ML estimates for real and hypothetical materials

Compound	Space group	Case	Method	E<sub>vac</sub> − E<sub>VBM</sub> [eV]
YInV<sub>2</sub>O<sub>8</sub>	#119	(100) facet, from the bulk band edges	ML-HSE	8.91